Rough figures, taken from calculations and perturbed at random

We ran approximate HSE06 on the 1NN complex of the C_O substitutional defect with F at a site normally held by O in Hf0.5Zr0.5O2 in hafnia's polar orthorhombic form, with Hf and Zr in alternate (001) planes and found that its association energy for C_O(0) + F_O(+1) → C_O–F_O(+1) is 0.32 eV. We ran approximate HSE06 on the nearest-neighbour pair of Nb at a site normally held by Ti and a single F atom replacing O in rutile TiO2 [P42/mnm] (remark: sensitive to the host's soft mode) and found that its CBM-referenced depth of ε(+1/0) is -0.06 eV. When one B atom in place of a host Mg atom adjacent to a single Mg vacancy in MgO [Fm-3m] is calculated with approximate HSE06, the ε(+2/+1) − E_V is 0.03 eV. We ran approximate r2SCAN on Zr migration by the vacancy mechanism in Ni [Fm-3m] (fcc, on Ni's site, paired with a vacancy of Ni) and found that its migration barrier (in all three dimensions) is 1.15 eV. When a V_Hf vacancy next to an O vacancy in monoclinic HfO2 is calculated with approximate HSE06 (remark: the host may rearrange around v_Hf–v_O(0); the host may rearrange around v_Hf(-2)), the fixed-charge binding energy (q = 0) is 2.7 eV. When S on the N site beside a Li atom occupying a Ga site in wurtzite GaN is calculated with approximate HSE06, the binding energy of the complex formed via Li_Ga(0) + S_N(+1) → Li_Ga–S_N(+1) is 0.77 eV. When Al on Si's site next to As on Si's site in diamond cubic Si [Fd-3m] is calculated with approximate HSE06, the pair binding energy (Al_Si(-1) + As_Si(+1) → Al_Si–As_Si(0)) is 0.97 eV. We ran approximate HSE06 on a complex of Al replacing a Ge atom and Al at a Ge site in quartz-type GeO2 (remark: the host may rearrange around Al_Ge–Al_Ge(+1); a lower state of Al_Ge–Al_Ge(+1) may be missing) and found that its association energy for Al_Ge(0) + Al_Ge(+1) → Al_Ge–Al_Ge(+1) is 1.43 eV.